Calculated results with some random noise added

A La_Hf substitution in HfO2 (space group Pca21) was studied in approximate HSE06 (remark: the host may rearrange around La_Hf(+1); the host may rearrange around La_Hf(+2)), where its ε(+2/+1) referenced to the valence band edge equals 0.6 eV.
The Ge_In-N_O complex in bixbyite In2O3 was studied in approximate HSE06, where its energy released by the reaction Ge_In(+1) + N_O(-1) → Ge_In–N_O(0) equals 1.05 eV.
The Zn_Ga-Zn_Ga pair in InGaZnO4 (space group P2/m) (an ordered alloy) was studied in approximate HSE06, where its fixed-charge binding energy for Zn_Ga(0) + Zn_Ga(0) → Zn_Ga–Zn_Ga(0) equals 0.23 eV.
The interstitial He atom, q = 0 in zinc-blende CdTe was studied in approximate r2SCAN, where its migration barrier (in all three dimensions) equals 0.12 eV.
Vacancy-mediated N_C (V_C partner) in the +2 charge state in 3C-SiC (unpaired electrons: 1) was studied in approximate r2SCAN, where its migration barrier (in all three dimensions) equals 4.88 eV.
A nearest-neighbor pair of a S_O substitution and a nitrogen atom occupying an oxygen site in B4 ZnO was studied in approximate HSE06 (remark: N_O–S_O can rearrange into a lower defect), where its ε(+1/0) above the valence band maximum equals 1.04 eV.
Within approximate HSE06, F replacing a N atom beside C on the Ga site in wurtzite GaN is found to have a fixed-charge binding energy for C_Ga(+1) + F_N(0) + e⁻ → C_Ga–F_N(0) of 1.17 eV.
Mobile interstitial Sn [+2] in silicon was studied in approximate r2SCAN, where its diffusion barrier (in all three dimensions) equals 1.6 eV.